Within ML-r²SCAN+rVV10, the cubic BaS(100)/tetragonal BaTiO3(210) interface (remark: this method failed a lab check) is found to have a work of separation of 1.04 J/m². Within ML-r²SCAN+rVV10, the hexagonal CdBr2(0001) [4H polytype]/orthorhombic MoO3(100) interface (remark: this method failed a lab check) is found to have a work of separation of 0.14 J/m². the tetragonal AlGaAs2(001) [zincblende (100)]/trigonal CaO2H2(0001) interface was studied in ML-r²SCAN+rVV10 (remark: this method failed a lab check), where its work of separation equals 0.60 J/m². Within ML-r²SCAN+rVV10, the orthorhombic BiGaO3(001)/monoclinic ScAl3N4(010) [wurtzite (11-20)] interface (remark: this method failed a lab check) is found to have a work of separation of 2.20 J/m². Within ML-r²SCAN+rVV10, the cubic Ag(110)/cubic Ca3BiN(100) interface (remark: this method failed a lab check) is found to have a work of separation of 1.35 J/m². the W(110) [Im-3m]/cubic LaS(100) interface was studied in ML-r²SCAN+rVV10 (remark: this method failed a lab check), where its work of separation equals 2.12 J/m². Within ML-r²SCAN+rVV10, the tetragonal In(101)/tetragonal V8N(100) interface (remark: this method failed a lab check) is found to have a work of separation of 2.97 J/m². the rhombohedral CaSnO3(01-12)/rhombohedral BaNiF6(11-20) interface was studied in ML-r²SCAN+rVV10 (remark: this method failed a lab check), where its work of separation equals 0.73 J/m². Within ML-r²SCAN+rVV10, the tetragonal Ca3BN3(110)/BaCaSn(001) [Pnma] interface (remark: this method failed a lab check) is found to have a work of separation of 0.94 J/m². the cubic FeNi3(100)/cubic AgI(111)B interface was studied in ML-r²SCAN+rVV10 (remark: this method failed a lab check), where its work of separation equals 1.66 J/m². Fddd TiGe2(111) on P63/mmc Re(0001) was studied in ML-r²SCAN+rVV10 (remark: this method failed a lab check), where its work of separation equals 3.47 J/m². the tetragonal Bi2OS2(001)/rhombohedral LaAlO3(11-20) interface was studied in ML-r²SCAN+rVV10 (remark: this method failed a lab check), where its work of separation equals 0.68 J/m². the cubic Li(110)/orthorhombic TaB(001) interface, coincidence cell 3 was studied in ML-r²SCAN+rVV10 (remark: this method failed a lab check), where its work of separation equals 2.39 J/m². Within ML-r²SCAN+rVV10, the cubic Nb3Pt(111)/SiO2(001) [P43212] interface (remark: this method failed a lab check) is found to have a work of separation of 3.08 J/m². the trigonal Co2AlSi2(01-11)/KAlSi(100) [F-43m] interface was studied in ML-r²SCAN+rVV10 (remark: this method failed a lab check), where its work of separation equals 1.39 J/m². Within ML-r²SCAN+rVV10, the orthorhombic Cs2S3(010)/hexagonal MoSe2(0001) interface (remark: this method failed a lab check) is found to have a work of separation of 0.30 J/m².